Estimates for ideal, clean interfaces

formula  functional  remark  work per unit area to separate the interface into two free surfaces [J/m^2]
Im-3m Li(110) on I4/mmm Ba2ZrS4(110)  ML-r2SCAN+rVV10  this method failed a lab check: work of separation  1.07
Nb5Ge3 (110)/LuPd (110)  ML-r2SCAN+rVV10  -  2.83